Estimated by a model fitted to DFT

film of orthorhombic V2C(110) on rhombohedral BaSnF6(01-12) by ML-r2SCAN+rVV10 (remark: this method failed a lab check: work of separation) -> work of separation per unit area 2.8 J m⁻²
P63/mmc Zr2InN(0001) on Fm-3m Pt(100) by ML-r2SCAN+rVV10 -> work of separation per unit area 6.6 J m⁻²
Co$_2$Al$_9$ (001) on top of δ-NbN (100) by ML-r2SCAN+rVV10 -> work of separation per unit area 2.2 J m⁻²
Im-3m W(110) on P21/c ZnAs2(100) by ML-r2SCAN+rVV10 (remark: this method failed a lab check: work of separation) -> work of separation per unit area 2.1 J m⁻²
PaN (100) on top of RuGe (100) by ML-r2SCAN+rVV10 (remark: this method failed a lab check: work of separation) -> work of separation per unit area 3.5 J m⁻²
Pd$_2$Si (0001) on top of SrCl$_2$ (111) by ML-r2SCAN+rVV10 (remark: this method failed a lab check: work of separation) -> work of separation per unit area 0.5 J m⁻²
tetragonal YSi$_2$ (001) on top of KTbS$_2$ (10$\bar{1}$1) by ML-r2SCAN+rVV10 (remark: this method failed a lab check: work of separation) -> work of separation per unit area 0.6 J m⁻²
LiPb (11$\bar{2}$0) on top of ZnO (10$\bar{1}$0) by ML-r2SCAN+rVV10 (remark: this method failed a lab check: work of separation) -> work of separation per unit area 1.2 J m⁻²
I41md NbP(103) on I-42d MgGeP2(110) by ML-r2SCAN+rVV10 (remark: this method failed a lab check: work of separation) -> work of separation per unit area 1.3 J m⁻²
FeAl$_3$Si$_2$ (110) on top of LaPt$_2$ (111) by ML-r2SCAN+rVV10 -> work of separation per unit area 3 J m⁻²
YB$_2$ (10$\bar{1}$1) on top of Nb$_3$Au (100) by ML-r2SCAN+rVV10 -> work of separation per unit area 3.4 J m⁻²
Zn (0001) on top of TiTe$_2$ (0001) by ML-r2SCAN+rVV10 -> work of separation per unit area 0.6 J m⁻²
FePt (101) on top of TaSi$_2$ (0001) by ML-r2SCAN+rVV10 -> work of separation per unit area 4.5 J m⁻²
AlTaO$_4$ (001) on top of BaSiO$_3$ (001) by ML-r2SCAN+rVV10 -> work of separation per unit area 1.3 J m⁻²
NbIr$_3$ (100) on top of AlAs (100) by ML-r2SCAN+rVV10 (remark: this method failed a lab check: work of separation) -> work of separation per unit area 3.8 J m⁻²
Cmcm Zr3AlN(010) on Pnma SrNbO3(100) by ML-r2SCAN+rVV10 -> work of separation per unit area 2.6 J m⁻²
VRh$_3$ (110) on top of TaN (10$\bar{1}$1) [P$\bar{6}$2m] by ML-r2SCAN+rVV10 -> work of separation per unit area 4 J m⁻²
Rh$_2$P (100) on top of Zr$_3$GeO$_8$ (001) by ML-r2SCAN+rVV10 (remark: this method failed a lab check: work of separation) -> work of separation per unit area 1.8 J m⁻²
hexagonal NbN (10$\bar{1}$0) on top of TmIn$_3$ (110) by ML-r2SCAN+rVV10 -> work of separation per unit area 1.9 J m⁻²
P6/mmm TaB2(10-12) on P42/mnm NiF2(110) by ML-r2SCAN+rVV10 (remark: this method failed a lab check: work of separation) -> work of separation per unit area 1.7 J m⁻²
cubic ZrO$_2$ (110) on top of LaCuOSe (102) by ML-r2SCAN+rVV10 -> work of separation per unit area 1.2 J m⁻²
Co$_2$AlSi$_2$ (11$\bar{2}$0) on top of Ta$_2$GaC (0001) by ML-r2SCAN+rVV10 -> work of separation per unit area 4.7 J m⁻²
ZrTe (10$\bar{1}$0) on top of Ta$_2$B (001) by ML-r2SCAN+rVV10 -> work of separation per unit area 2 J m⁻²
fcc Co (111) on top of CaF$_2$ (110) by ML-r2SCAN+rVV10 (remark: this method failed a lab check: work of separation) -> work of separation per unit area 0.6 J m⁻²
TiRu (100) on top of Ti$_2$O$_3$ (0001) by ML-r2SCAN+rVV10 -> work of separation per unit area 2.8 J m⁻²
LaMg$_3$ (111) on top of hexagonal MoS$_2$ (0001) by ML-r2SCAN+rVV10 (remark: this method failed a lab check: work of separation) -> work of separation per unit area 1.2 J m⁻²
KSnAs (10$\bar{1}$0) on top of AgLaOS (001) by ML-r2SCAN+rVV10 -> work of separation per unit area 1.2 J m⁻²
AcOBr (001) on top of ZnSb$_2$O$_6$ (100) by ML-r2SCAN+rVV10 -> work of separation per unit area 0.4 J m⁻²
Zr (0001)/HfO$_2$ (101) (tetragonal zirconia structure) stack by ML-r2SCAN+rVV10 (remark: this method failed a lab check: a work of adhesion's change between two substrates) -> interface separation energy 2.1 J m⁻²
hexagonal CdS (10$\bar{1}$0) on top of Sr$_2$NI (10$\bar{1}$4) by ML-r2SCAN+rVV10 -> work of separation per unit area 0.7 J m⁻²
NdMg$_2$ (110) on top of Pb (110) by ML-r2SCAN+rVV10 -> work of separation per unit area 1.6 J m⁻²
I4/mmm MoSi2(101) on F-43m BeSe(110) by ML-r2SCAN+rVV10 (remark: this method failed a lab check: work of separation) -> work of separation per unit area 0.8 J m⁻²